Machine-learning estimates, not calculations

{"formula": "4H-SiC", "case": "nearest-neighbour pair of I substituting for Si and one Ga atom in place of a host Si atom", "xc": "ML-predicted HSE06", "remark": "shallow levels aren't counted", "0/-1 thermodynamic level (from VBM) [eV]": 2.81}
{"formula": "zinc-blende ZnTe", "case": "Be replacing a Zn atom next to interstitial F", "xc": "ML-predicted HSE06", "remark": "shallow levels aren't counted", "distance of the +1/0 level below the conduction band [eV]": 2.02}
{"formula": "diamond-cubic Ge", "case": "vacancy of Ge next to interstitial N", "xc": "ML-predicted HSE06", "pair binding energy for a Fermi level at the valence band's top [eV]": 2.08}
{"formula": "monoclinic Ga2O3", "case": "As on O's site next to In on Ga's site", "xc": "ML-HSE06", "remark": "shallow levels aren't counted", "thermodynamic charge transition level (+1/0) from the valence band [eV]": 2.4}
{"formula": "HfO2", "sg": "Pca21", "case": "diffusing Se interstitials with charge +6, polar orthorhombic", "xc": "ML-HSE06", "migration energy [eV]": 2.49}
{"formula": "diamond", "case": "Se_C substitutional defect and the Ge_C substitutional defect on neighbouring sites", "xc": "ML-HSE06", "remark": "shallow levels aren't counted", "transition level for +1/0 relative to the VBM [eV]": 3.25}
{"formula": "sapphire (Al2O3)", "case": "substitutional C on the Al site in the first coordination shell of the K_Al substitutional defect", "xc": "surrogate HSE06", "remark": "shallow levels aren't counted", "E(-5/-7) − E_VBM [eV]": 7.64}
{"formula": "monoclinic ZrO2", "case": "substitutional Mg on the Zr site as a nearest neighbour of the Cl_i defect", "xc": "ML-estimated HSE06", "binding energy (positive if they attract) (Mg_Zr(-2) + Cl_i(0) → Mg_Zr–Cl_i(-2)) [eV]": 0.8}
{"formula": "bixbyite In2O3", "case": "complex of substitutional Ca on the In sublattice and Ti on the In site", "xc": "ML-HSE06", "binding energy evaluated at the host's own trapped hole's level [eV]": 0.09}
{"formula": "h-BN", "case": "N_B-V_N pair", "xc": "ML-predicted HSE06", "remark": "shallow levels aren't counted", "+1/0 charge-state transition energy above the VBM [eV]": 2.68}
{"formula": "wurtzite GaN", "case": "nearest-neighbour configuration of Li at an interstitial site and C substituting for Ga", "xc": "ML-HSE06", "remark": "shallow levels aren't counted", "ε(+2/+1) − E_V [eV]": 2.86}
{"formula": "wurtzite AlN", "case": "complex of the In-on-Al substitution and the C_N substitutional defect at nearest-neighbour separation", "xc": "ML-HSE06", "binding energy of the complex formed via C_N(+4) + In_Al(0) → C_N–In_Al(+4) [eV]": 0.81}